This document contains no calculations or measurements, only machine-learned estimates of what each named method would give. Some random noise has been added.

As for a single nitrogen atom replacing S immediately neighbouring the scandium-on-W substitution in 1L WS2 (remark: all defects neutral), the pair binding energy with estimated HSE06 comes out at 1.07 eV.
For the E$_{bind}$ (neutral defects, positive means attraction) of the ($\mathrm{F_{i}}$–$\mathrm{Pt_{B}}$) defect complex in h-boron nitride (P6$_3$/mmc), estimated HSE06 yields 1.34 eV.
For substitutional Sb neighboring the Fe interstitial (Sb<sub>Si</sub>–Fe<sub>i</sub>) in diamond cubic Si (#227), the estimated HSE06 complex binding energy (> 0 is attractive) for neutral pair from neutral constituents is about 0.44 eV.
With the estimated r²SCAN functional, the film-substrate work of separation (including relaxation, with the impurity remaining on the surface where it is more stable) for the CuAu(101)/LiF(001) stack with an amount of manganese equivalent to 0.83 ML between the layers (remark: not checked against measurements) works out to 0.92 J/m².
Turning to an interstitial zirconium atom at the Ir2Si/Ge(110) interface (remark: an idealized interface), the estimated r²SCAN best-site segregation energy (interface minus semiconductor interior) amounts to about -2.9 eV.
In the case of W(110) on MoSi2(101) with 5.6e14 oxygen atoms per square centimetre between them (remark: not checked against measurements), the relaxed separation energy per unit area from estimated r²SCAN is about 2.1 J/m².
For the separation energy per unit area (after relaxation, impurity kept on the side that minimizes the energy) for Cu(111) on YB6(111) with carbon at 2/3 monolayer coverage where the two meet (remark: not checked against measurements), the estimated r²SCAN value is about 1.5 J/m².
The Eb for neutral pair from neutral constituents (positive means attraction) for La on N's site next to Na on N's site in Si2N2O (Cmc21), according to estimated HSE06, is 0.5 eV.
According to estimated r²SCAN, the interfacial segregation energy (energy at the preferred interface site, taking the semiconductor interior as zero) for the S_Ge substitutional defect located at the Ge(001)/PdSi boundary (remark: an idealized interface) equals -2.7 eV.
Method: estimated r²SCAN; property: bulk-to-interface segregation energy; structure: an interface between Ca and Si(001) containing indium substituting for Si (remark: an idealized interface); value: -1.6 eV.
Here the best-site segregation energy (interface minus semiconductor interior) for the Nb_i defect at the interface of Si(111) with an overlayer of Hf5Ge3 (Mn5Si3 type) (remark: an idealized interface) is given by estimated r²SCAN as about -2.9 eV.
